Estimated by a model fitted to DFT

estimated r2SCAN+rVV10 gives TaN(10-11) [P-6m2] on TaRu(110) a work of separation of 4.85 J/m².

estimated r2SCAN+rVV10 gives Fdd2 Y3Ge5(011) on Pnma PtGe(011) a work of separation of 1.79 J/m².

estimated r2SCAN+rVV10 predicts that Fm-3m ScS(100) on F-43m InP(100) (remark: this method failed a lab check: work of separation) has a work of separation of 0.88 J/m².

estimated r2SCAN+rVV10 gives Au(111) on LaPb3(110) a work of separation of 1.85 J/m².

estimated r2SCAN+rVV10 gives P-3m1 ZrTe2(0001) on Cmcm Hf3AlN(001) a work of separation of 1.45 J/m².

estimated r2SCAN+rVV10 predicts that Fe(110) on Rb2O(100) (remark: this method failed a lab check: work of separation) has a work of separation of 0.58 J/m².

estimated r2SCAN+rVV10 gives Ni3Se2(10-11) on V3B4(110) a work of separation of 2.55 J/m².

estimated r2SCAN+rVV10 gives PtSi(100) on Ti3AlC2(0001) a work of separation of 4.4 J/m².

estimated r2SCAN+rVV10 gives La(001) on PbO(001) (litharge structure) (remark: this method failed a lab check: a work of adhesion's change between two substrates) a work of separation of 0.66 J/m².

estimated r2SCAN+rVV10 gives TiB2(10-11) on TaRu(101) a work of separation of 4.27 J/m².

estimated r2SCAN+rVV10 gives I4/mmm In(110) on Pm-3m Ca3SnO(100) (remark: this method failed a lab check: work of separation) a work of separation of 1.23 J/m².

estimated r2SCAN+rVV10 predicts that MoP2(010) on Na3OCl(110) (remark: this method failed a lab check: work of separation) has a work of separation of 0.52 J/m².

estimated r2SCAN+rVV10 predicts that InGaSb2(100) [zincblende (110)] on cubic GaN(110) has a work of separation of 1.14 J/m².

estimated r2SCAN+rVV10 predicts that In(001) on DyCl3(001) (remark: this method failed a lab check: work of separation) has a work of separation of 0.38 J/m².

estimated r2SCAN+rVV10 predicts that TmIn3(111) on CuInTe2(103) (remark: this method failed a lab check: work of separation) has a work of separation of 1.11 J/m².

estimated r2SCAN+rVV10 predicts that P-6m2 WN(0001) on R-3m LiPb(10-11) has a work of separation of 3.2 J/m².

estimated r2SCAN+rVV10 gives Pd2Si(10-10) on CoSi(111) a work of separation of 3.82 J/m².

estimated r2SCAN+rVV10 gives NbB2(10-11) on CaCd2Sb2(01-11) (remark: this method failed a lab check: work of separation) a work of separation of 1.24 J/m².

estimated r2SCAN+rVV10 gives Ir(111) on PtSe2(0001) a work of separation of 1.64 J/m².

estimated r2SCAN+rVV10 gives TaNi2(001) on ε-GaSe(0001) (remark: this method failed a lab check: work of separation) a work of separation of 1.24 J/m².

estimated r2SCAN+rVV10 predicts that ZrSi2(010) on hexagonal ZnS(10-10) [4H polytype] (remark: this method failed a lab check: work of separation) has a work of separation of 1.69 J/m².

estimated r2SCAN+rVV10 gives MgAu(100) on RuAl2(111) (remark: this method failed a lab check: work of separation) a work of separation of 2.85 J/m².

estimated r2SCAN+rVV10 predicts that ScGe(010) on Zr(0001) has a work of separation of 2.66 J/m².

estimated r2SCAN+rVV10 gives TiO(001) on InGaSb2(100) [zincblende (110)] (remark: this method failed a lab check: work of separation) a work of separation of 1.34 J/m².